Values estimated by a neural network for known or invented materials (not simulated directly):

| formula | theory | remark | n-type Schottky barrier height [eV] |
|---|---|---|---|
| cubic NiSi₂ (110)/rhombohedral Al₂O₃ (0001) stack | ML-r2SCAN+rVV10 with HSE06 band edges | this method failed a lab check | 5.1 |